Neither calculated nor measured, every value below is a machine-learned model's estimate of what the named method would find. Some random noise has been added.

Estimated total neutral-cluster binding energy for the GaP2V cluster in germanium (estimated HSE06): 3.4 eV.
Our estimated r2SCAN estimate of the segregation energy (negative when the best interface site is more stable than a site inside the semiconductor) for Co at an interstitial site at the boundary between Si(001) and a film of amorphous Ta0.7Ga0.3O2.2 (remark: an idealized interface; a learned potential made the glass) is about -0.3 eV.
Here the binding energy (separated minus paired, all defects neutral) for the nearest-neighbour pair of the Ag interstitial and substitutional P on the O site in monoclinic HfO2 is given by estimated HSE06 as 3.9 eV.
In the case of the nearest-neighbour pair of N substituting for O and the V_Si defect in ZrSiO4, the association energy (energy released on pairing, with all species neutral) from estimated HSE06 is about 5.3 eV.
Result for substitutional P in the interfacial region of PdGa/Si(111) (remark: an idealized interface), estimated r2SCAN level, segregation energy (final minus initial energy as the dopant leaves the semiconductor interior for the best interface site): -0.71 eV.
Question: For the Nb_i defect and Se substituting for O on neighbouring sites in wurtzite ZnO, what is the defect binding energy (pair and separate parts all uncharged, positive means bound) in estimated HSE06? Answer: -0.57 eV.
Entry for the Cr interstitial in the first coordination shell of substitutional Se in Ge (Fd-3m): estimated HSE06 binding energy (neutral pair relative to its separate neutral parts, positive if bound) = about 1.2 eV.
Applied to Cu at an interstitial site at the buried interface of amorphous Sc0.9Al0.1O1.5-covered Si(001) (remark: an idealized interface; a learned potential made the glass), estimated r2SCAN gives the segregation energy (final minus initial energy as the dopant leaves the semiconductor interior for the best interface site) as -0.77 eV.
What does estimated HSE06 give for the neutral-interstitial binding energy of interstitial Fe bound to a complex of one vacancy and three P on adjoining lattice sites in germanium? 4.3 eV.
The interfacial work of separation (both surfaces relaxed, impurity retained by the one that binds it more strongly) that estimated r2SCAN+rVV10 assigns to the Mo(110)/LaScO3(010) (orthorhombic perovskite structure) stack with C impurities at 3.1e14 cm⁻² between the layers (remark: this method failed a lab check: a work of adhesion's change between two substrates) is 1.8 J/m².
The relaxed film-substrate work of separation that estimated r2SCAN+rVV10 assigns to the Ag(001)/C49-type TiSi2(111) interface with F at a dose of 4.9e14 cm^-2 (remark: this method has passed no lab check, and failed one on pairs that react) is 0.96 J/m².
Question: For the Ti/SiGe(110) interface with the Zr interstitial (remark: an idealized interface), what is the interfacial segregation energy in estimated r2SCAN? Answer: -2.5 eV.
What does estimated r2SCAN+rVV10 give for the relaxed work of separation of Re-ended ReB2(0001) (rhenium diboride structure) coated with Au(111), with an amount of S equivalent to 3/4 ML at the boundary (remark: this method has passed no lab check, and failed one on pairs that react)? about 0.5 J/m2.
Note that the estimated HSE06 pair dissociation energy (energy needed to split the neutral pair into isolated neutral defects) for the 1NN complex of Bi occupying one In site with Sr occupying one In site in InP is 1.3 eV.
Estimated HSE06 predicts the neutral complex binding energy for interstitial Nb and a substitutional O atom side by side in germanium to be 3.3 eV.
At the estimated HSE06 level, the defect-pair binding energy (all species neutral, positive for attraction) for the Au_i defect paired with Li at a site normally held by Zr at nearest-neighbour distance in monoclinic ZrO2 is 3.6 eV.
In this work, the association energy (energy released on pairing, with all species neutral) for SiGe, ordered as zinc blende (the real alloy is random) containing an interstitial Zr atom and the Fe_Ge substitutional defect as nearest neighbours at the estimated HSE06 level is 2.7 eV.
